S80Ge17Al3 glass | an ML model of a learned potential | mass density ρm: 2.21 g cm⁻³
Ba(BrO3)2 [Fdd2] | ML-r2SCAN meta-GGA | effective mass of holes: 9.0 m0
VPt2Ru6 [C2/m] | ML-r2SCAN meta-GGA | plasma frequency ωp: 4.51 eV
ZrMoO5 [C2/c], Mo self-interstitial | ML-DD-RSH-CAM (remark: further charges may be stable) | acceptor ionization energy (0/−): 4.62 eV